Q: What does ML-r2SCAN meta-GGA give for CoRuO3 [R3m] (at 300 K)?
A: The frequency below which phonons contribute 90% of κL is 177 cm^-1.

Q: What does ML-r2SCAN meta-GGA give for BaB₅O₇Cl₃ [Cmc2₁] (at 300 kelvin)?
A: The frequency below which phonons contribute 90% of κL is 589 cm^-1.

Q: What does ML-r2SCAN+rVV10 give for francium erbium sulfide (FrErS₂) [R3̄m] (at 300 kelvin)?
A: The frequency below which phonons contribute 90% of κL is 105 cm^-1.

Q: What does ML-r2SCAN+rVV10 give for CaAsPS6 [Cm] (at 300 K)?
A: The frequency below which phonons contribute 90% of κL is 116 cm^-1.

Task: estimate the ML-r2SCAN meta-GGA result for CdAu2O4 [I41/amd] (at 300 K).
Answer: frequency below which phonons contribute 90% of κL 197 cm^-1

Q: What does ML-r2SCAN meta-GGA give for zinc beryllium nitride (ZnBe₂N₂) [R3̄m] (at 300 kelvin)?
A: The frequency below which phonons contribute 90% of κL is 488 cm^-1.

Task: estimate the ML-r2SCAN+U result for barium cobalt oxide (Ba₃Co₂O₈) [R3̄m] (at 300 kelvin).
Answer: frequency below which phonons contribute 90% of κL 219 cm^-1

Task: estimate the ML-r2SCAN+rVV10 result for Ba3AsN [P63/mmc] (at 300 K).
Answer: frequency below which phonons contribute 90% of κL 257 cm^-1

Q: What does ML-r2SCAN+rVV10 give for PdSe₆Br₂ [P1̄] (at 300 kelvin)?
A: The frequency below which phonons contribute 90% of κL is 84 cm^-1.

Task: estimate the ML-r2SCAN meta-GGA result for Li4Zn(BO3)2 [Pnnm] (at 300 K).
Answer: frequency below which phonons contribute 90% of κL 140 cm^-1

Q: What does ML-r2SCAN meta-GGA give for strontium gallium oxide (Sr₂Ga₂O₅) [Pnma] (at 300 kelvin)?
A: The frequency below which phonons contribute 90% of κL is 149 cm^-1.

Task: estimate the ML-r2SCAN+U result for chromium manganese iron oxide (CrMnFeO₆) [P4₂nm] (at 300 kelvin).
Answer: frequency below which phonons contribute 90% of κL 240 cm^-1